Estimated by a model fitted to DFT

[ML-estimated r²SCAN+rVV10] nickel(II) sulfide (11-20) deposited on titanium disilicide (111) [Fddd]: ideal work of separation = 1.96 J m⁻²
[ML-estimated r²SCAN+rVV10] lead(001) coating on titanium carbide (110) (rock salt type) (remark: this method has passed no lab check, and failed one on pairs that react): ideal work of separation = 1.91 J m⁻²
[ML-estimated r²SCAN+rVV10] YAg(111) deposited on Al5C3N(0001) (remark: this method failed a lab check: work of separation): ideal work of separation = 1.43 J m⁻²
[ML-estimated r²SCAN+rVV10] yttrium dodecaboride (111) deposited on YMg(100): ideal work of separation = 4.32 J m⁻²
[ML-estimated r²SCAN+rVV10] VNi3(101) deposited on mercuric iodide (001) (remark: this method failed a lab check: work of separation): ideal work of separation = 2.17 J m⁻²
[ML-estimated r²SCAN+rVV10] iron(110) coating on Sn-ended titanium tin carbide (0001) (211 MAX type) (remark: this method has passed no lab check, and failed one on pairs that react): ideal work of separation = 3.39 J m⁻²
[ML-estimated r²SCAN+rVV10] ruthenium dioxide (110) deposited on scandium disilicate (010) (remark: this method failed a lab check: work of separation): ideal work of separation = 0.96 J m⁻²
[ML-estimated r²SCAN+rVV10] ditungsten carbide (010) deposited on Cu3Au(111): ideal work of separation = 3.82 J m⁻²
[ML-estimated r²SCAN+rVV10] NbRu(111) deposited on gadolinium niobate (010) (remark: this method failed a lab check: work of separation): ideal work of separation = 1.73 J m⁻²
[ML-estimated r²SCAN+rVV10] LaOS(110) deposited on magnesium bromide (0001): ideal work of separation = 0.29 J m⁻²
[ML-estimated r²SCAN+rVV10] platinum(111) deposited on bismuth oxytelluride (112) (remark: this method failed a lab check: work of separation): ideal work of separation = 1.74 J m⁻²
[ML-estimated r²SCAN+rVV10] tantalum hemicarbide (10-10) deposited on Gd2BiO2(103): ideal work of separation = 2.93 J m⁻²